Surrogate-model predictions for real and hypothetical materials (not first-principles results):

[ML-r2SCAN meta-GGA] AuBaSeF (space group Cmme): reflectance below the gap = 0.159
[ML-HSE06 hybrid DFT] Dion–Jacobson Ta2NdRbO7 (space group P4/mmm): reflectance below the gap = 0.096